ML-DFT (r2SCAN) gives tetragonal C2GdHf3 (space group P42/nnm) an average linear thermal expansivity at T = 300 K of 5.8 ppm/K.
ML-DFT (PBEsol) gives hexagonal Ga2La3Sc3 (space group P63/mmc) a shear modulus of elasticity of 26.1 GPa.
an ML model of a learned potential gives amorphous Si48Y31Sr21 oxide a dens. of 3.77 g/cm3.
ML-DFT (r2SCAN) predicts that (V,Zr)Ox-inserted amorphous SiO2/HfO2 (inserted cations: 75% V, 25% Zr) (remark: a learned potential made the glass; this method failed a lab check; the HfO2 is largely crystalline) has a Vth shift of -0.192 V.
ML-r2SCAN+rVV10 gives non-crystalline W0.66La0.21Zr0.13O2.555 (remark: a learned potential made the glass) an energy of formation from the elements of -2.70 eV per atom.
ML-optB86b-vdW predicts that monoclinic Cl2NbS2 (space group C2/m) has a predicted bandgap energy of 1.26 eV.
ML-DFT (r2SCAN) predicts that Co4GeSb2 (space group P63/mmc) has a shear modulus of elasticity of 68 GPa.
ML-hybrid DFT (HSE06) gives rhombohedral Ga6O32Sn6Zn11 (space group R-3m) a formation energy from the elements of -1.67 eV per atom.